CaHf15Sc4N12O5 in P4mm | ML-DFT (PBEsol) | elastic shear modulus: 136 GPa
Hf2Ti6N8Te in I4/mmm | ML-DFT (r2SCAN) | elastic shear modulus: 89 GPa
CsNaThO3 in Pmma | ML-DFT (r2SCAN) | elastic shear modulus: 26.8 GPa
YAg3Pd9 in P3 | ML-DFT (r2SCAN) | elastic shear modulus: 40.8 GPa
La2SiC in P2_1/m | ML-DFT (r2SCAN) | elastic shear modulus: 30.4 GPa
GaTeF in P3m1 | ML-r2SCAN+rVV10 | elastic shear modulus: 16.9 GPa
YFePtAl in F-43m | ML-DFT (r2SCAN) | elastic shear modulus: 34.8 GPa
Dy2PtSn in P2_1/m | ML-DFT (r2SCAN) | elastic shear modulus: 40.1 GPa
Sr3HgS in Pm-3m | ML-DFT (r2SCAN) | elastic shear modulus: 17.2 GPa
Mn2Cu3Au4 in C2/m | ML-DFT (r2SCAN) | elastic shear modulus: 41.5 GPa
Sc6Bi9Rh5 in R-3c | ML-DFT (r2SCAN) | elastic shear modulus: 26.7 GPa
AgAuSb4 in P2/m | ML-r2SCAN+rVV10 | elastic shear modulus: 24.9 GPa
CsPrSn3Se17 in Imm2 | ML-r2SCAN+rVV10 | elastic shear modulus: 10.3 GPa
YMg14Zr in Pm | ML-DFT (r2SCAN) | elastic shear modulus: 21.9 GPa
Cd2Ga4HgS4O5 in P1 | ML-r2SCAN+rVV10 | elastic shear modulus: 24.0 GPa
NaBa2Sr2SiS4 in P2 | ML-DFT (r2SCAN) | elastic shear modulus: 23.0 GPa
Zr5H5CuN3O5 in Pnma | ML-r2SCAN+rVV10 | elastic shear modulus: 56 GPa
ScZr2Rh in P4/nmm | ML-DFT (PBEsol) | elastic shear modulus: 44.3 GPa
VSiAs2Pd3Rh7 in R-3m | ML-DFT (r2SCAN) | elastic shear modulus: 74 GPa
Mo6Co5Sn2 in C2/m | ML-DFT (PBEsol) | elastic shear modulus: 95 GPa
Mo16Pt31Cu in Fmm2 | ML-DFT (r2SCAN) | elastic shear modulus: 114 GPa
Na2Mg2HfCs4 in C2/m | ML-DFT (r2SCAN) | elastic shear modulus: 3.87 GPa
Y2MnScS6 in P21/c | ML-r2SCAN+rVV10 | elastic shear modulus: 37.7 GPa
FeRh4Zn5 in Cmmm | ML-DFT (r2SCAN) | elastic shear modulus: 76 GPa